{"compound": "amorphous (SnO2)0.687(GeO2)0.287(In2O3)0.026", "method": "ML-r2SCAN+rVV10", "remark": "a learned potential made the glass", "gravimetric density [g/cc]": 5.98}
{"compound": "amorphous (Ga2O3)0.439(GeO2)0.561", "method": "ML-r2SCAN+rVV10", "remark": "a learned potential made the glass", "gravimetric density [g/cc]": 4.79}
{"compound": "amorphous Y77Zr23 oxynitride with 47% N", "method": "ML-r2SCAN+rVV10", "remark": "a learned potential made the glass", "gravimetric density [g/cc]": 5.13}
{"compound": "amorphous Zn13B9Se78 (at.%)", "method": "ML-r2SCAN+rVV10", "remark": "a learned potential made the glass", "gravimetric density [g/cc]": 4.23}